# ML estimates

| Compound | Method | Remark | Result |
|---|---|---|---|
| tetragonal BiOBr(001)/cubic GaAs(110) junction | ML-r²SCAN+rVV10 with HSE06 band edges | - | valence band lineup (BiOBr measured from GaAs) -2.72 eV |
| β-Ba2TiO4(001)/monoclinic BiVO4(010) junction | ML-r²SCAN+rVV10 with HSE06 band edges | - | valence band lineup (Ba2TiO4 measured from BiVO4) 0.25 eV |
| M'-GdTaO4(11-1)/rock-salt NaI(100) junction | ML-r²SCAN+rVV10 with HSE06 band edges | 4f levels left out | valence band lineup (GdTaO4 measured from NaI) -1.84 eV |
| C2/m BiS2(10-1) on R-3m B(10-11) | ML-r²SCAN+rVV10 with HSE06 band edges | - | valence band lineup (BiS2 measured from B) -0.67 eV |
| Fm-3m Na2O(110) on Pnma CaSc2O4(001) | ML-r²SCAN+rVV10 with HSE06 band edges | - | valence band lineup (Na2O measured from CaSc2O4) 0.16 eV |
| tetragonal Ba2PbO4(110)/cubic K2Se(110) junction | ML-r²SCAN+rVV10 with HSE06 band edges | - | valence band lineup (Ba2PbO4 measured from K2Se) -0.96 eV |
| rhombohedral RbLaO2(10-14)/rhombohedral LaAlO3(10-14) junction | ML-r²SCAN+rVV10 with HSE06 band edges | - | valence band lineup (RbLaO2 measured from LaAlO3) 1.05 eV |
| antifluorite Mg2Si(110)/orthorhombic Rb2PtS2(011) junction, coincidence cell 2 | ML-r²SCAN+rVV10 with HSE06 band edges | - | valence band lineup (Mg2Si measured from Rb2PtS2) 1.60 eV |